Crystal & Symmetry & Case & Theory & Remark & Result \\
\hline
Br in hcp Co at 900 K & - & - & ML-r²SCAN & - & free energy of solute segregation to grain boundaries -1.08 eV \\
aluminium antimonide & Pnnm & B$_{\mathrm{i}}$ & an ML model of the study of a defect (r2SCAN, against HSE06's band edges) & further charges may be stable & ΔH$_{f}$ of the defect at E$_{F}$ = E$_{VBM}$ + E$_{g}$/2 in its most favorable growth limit 3.41 eV \\
Pnnm Bi$_{2}$O$_{2}$S (021)/F$\bar{4}$3m AlAs (110) heterostructure & - & - & ML-r2SCAN+rVV10 with HSE06 band edges & - & E$_{v}$(Bi$_{2}$O$_{2}$S) - E$_{v}$(AlAs) -0.96 eV \\
MgF$_{2}$ (110) with a Pd (001) overlayer & - & - & ML-r2SCAN+rVV10 with HSE06 band edges & - & E$_{c}$ − E$_{F}$ at the interface 3.41 eV \\
ZrSi/ZnO (000$\bar{1}$) contact & - & - & ML-r²SCAN & - & interfacial energy γ -2.31 J/m^2 \\
CaGaFe$_{4}$ & P$\bar{3}$m1 & - & ML-r²SCAN & - & E$_{f}$ -0.01 eV per atom \\
calcium pyrovanadate & Imma & - & ML-r²SCAN & - & effective mass of electrons 1.55 m0 \\
Ca2LaZn2Hf2O8(AsO4) & I41/acd & - & ML-HSE06 & - & predicted VBM–CBM gap 4.60 eV \\